# Output of a DFT surrogate for real and hypothetical materials

formula	theory	remark	modulus of elasticity [GPa]
a-Ta–B–Hf–O (14.9 at.% Ta, 12.9 at.% B, 5.3 at.% Hf and 67 at.% O)	ML-r²SCAN+rVV10	a learned potential made the glass	77
a-TeH (atomic ratio Te:H = 91:9, ρ = 2.372 g/cm³)	ML-r²SCAN+rVV10	a learned potential made the glass	27.1